{"compound": "CuTe", "space_group": "F-43m", "method": "ML-r2SCAN", "interband ε2 (3 eV)": 1.4}
{"compound": "AgZnAs", "space_group": "C2/m", "method": "ML-r2SCAN", "interband ε2 (3 eV)": 18}
{"compound": "SrHf2Mn6GaN7", "space_group": "Cmcm", "method": "ML-r2SCAN", "interband ε2 (3 eV)": 10}
{"compound": "Ba4Mg18Zn3GaBi12Pd6", "space_group": "Ama2", "method": "ML-r2SCAN", "interband ε2 (3 eV)": 17}
{"compound": "CaPdGa", "space_group": "P-62m", "method": "ML-r2SCAN", "interband ε2 (3 eV)": 7.3}
{"compound": "Ni3Pt5", "space_group": "P-6m2", "method": "ML-r2SCAN", "interband ε2 (3 eV)": 12}
{"compound": "Mg2Zr2Ta4CuNi3", "space_group": "Pmma", "method": "ML-r2SCAN", "interband ε2 (3 eV)": 16}
{"compound": "FeSi2NiTe8", "space_group": "I422", "method": "ML-r2SCAN", "interband ε2 (3 eV)": 14}
{"compound": "Ba3Ir7Zr2", "space_group": "R-3m", "method": "ML-r2SCAN", "interband ε2 (3 eV)": 15}
{"compound": "In2RuGaC", "space_group": "P4/mmm", "method": "ML-r2SCAN", "interband ε2 (3 eV)": 14}
{"compound": "Al4InSiRh6", "space_group": "P4/mmm", "method": "ML-r2SCAN", "interband ε2 (3 eV)": 11}
{"compound": "AlZn2NiGe3", "space_group": "Pmm2", "method": "ML-r2SCAN", "interband ε2 (3 eV)": 20}
{"compound": "Sc6Cu5Zn", "space_group": "Pmc21", "method": "ML-r2SCAN", "interband ε2 (3 eV)": 9}
{"compound": "CaTi4Co5", "space_group": "P4/mmm", "method": "ML-r2SCAN", "interband ε2 (3 eV)": 23}
{"compound": "Ti5VFe3Sn2", "space_group": "Pm", "method": "ML-r2SCAN", "interband ε2 (3 eV)": 19}
{"compound": "Na2CaIr20Pd", "space_group": "Pmmm", "method": "ML-r2SCAN", "interband ε2 (3 eV)": 17}